Estimated by a model fitted to DFT

{"compound": "gallium antimonide (GaSb)", "system": "Be interstitial next to substitutional Hf on the Ga site", "method": "estimated HSE", "remark": "shallow levels aren't counted", "transition level ε(+1/-1) measured from the VBM [eV]": 0.76}
{"compound": "monoclinic zirconia", "system": "substitutional Ti on the Zr site next to substitutional In on the Zr site", "method": "ML-predicted HSE", "binding energy (> 0 is attractive) for In_Zr′ + Ti_Zr× → (In_Zr–Ti_Zr)′ [eV]": 0.14}
{"compound": "beta-gallium oxide", "space_group": "C2/m, #12", "system": "N interstitial next to substitutional K on the Ga site", "method": "ML-estimated HSE", "binding energy (> 0 is attractive) for neutral pair from neutral constituents [eV]": 2.99}
{"compound": "germanium (Ge)", "system": "N interstitial next to N on a lattice site", "method": "ML-HSE", "binding energy (> 0 is attractive) for Fermi level at the conduction band minimum [eV]": 1.51}
{"compound": "HfO2", "space_group": "Pca21", "system": "W on Hf's site next to W on Hf's site", "method": "ML-estimated HSE", "remark": "shallow levels aren't counted", "transition level ε(-1/-2) measured from the VBM [eV]": 4.82}
{"compound": "InGaZnO4", "space_group": "P2/m", "system": "Cd on Zn's site next to Zn on Ga's site, an ordered alloy", "method": "ML-predicted HSE", "binding energy (> 0 is attractive) for Cd_Zn× + Zn_Ga′ → (Cd_Zn–Zn_Ga)′ [eV]": 0.03}
{"compound": "silicon (Si)", "system": "Fe interstitial next to Pt on a lattice site", "method": "ML-estimated HSE", "remark": "shallow levels aren't counted", "transition level ε(+1/0) measured from the VBM [eV]": 0.46}
{"compound": "hafnon (hafnium silicate)", "system": "Si-on-Hf antisite defect next to substitutional F on the O site", "method": "ML-HSE", "binding energy (> 0 is attractive) for F_O• + Si_Hf′′ → (F_O–Si_Hf)′ [eV]": 1.8}
{"compound": "3C-silicon carbide", "system": "Be interstitial next to substitutional Zn on the C site", "method": "estimated HSE", "remark": "shallow levels aren't counted", "transition level ε(+2/+1) measured from the VBM [eV]": 0.09}
{"compound": "hexagonal lanthanum oxide", "system": "substitutional Li on the La site next to substitutional Al on the La site", "method": "surrogate HSE", "remark": "shallow levels aren't counted", "transition level ε(+1/0) measured from the VBM [eV]": 0.79}
{"compound": "bixbyite indium oxide", "space_group": "Ia-3, #206", "system": "substitutional Sn on the In site next to substitutional Sc on the In site", "method": "estimated HSE", "binding energy (> 0 is attractive) for Sc_In× + Sn_In• → (Sc_In–Sn_In)• [eV]": 0.03}
{"compound": "tetragonal germanium dioxide (GeO2)", "space_group": "P4_2/mnm, #136", "system": "As_i migration, rutile, net charge +5", "method": "ML-HSE", "migration barrier [eV]": 1.27}
{"compound": "sapphire (alumina)", "system": "O self-interstitial next to a C interstitial", "method": "estimated HSE", "binding energy (> 0 is attractive) for C_i•••• + O_i× → (C_i–O_i)•••• [eV]": 0.82}
{"compound": "monoclinic ordered Hf0.5Zr0.5O2", "space_group": "Pc, #7", "system": "substitutional Zn on the Zr site next to substitutional Li on the Hf site, ordered arrangement of the alloy atoms", "method": "ML-predicted HSE", "remark": "shallow levels aren't counted", "transition level ε(-1/-2) measured from the VBM [eV]": 1.5}
{"compound": "zinc oxide (ZnO)", "system": "diffusion of the C_O-V_O complex, doubly negative", "method": "ML-estimated HSE", "migration barrier [eV]": 2.85}
{"compound": "α-tin monoxide", "space_group": "P4/nmm, #129", "system": "Cl interstitial next to substitutional Lu on the Sn site", "method": "ML-HSE", "binding energy (> 0 is attractive) for Lu_Sn′ + Cl_i• → (Lu_Sn–Cl_i)× [eV]": 0.71}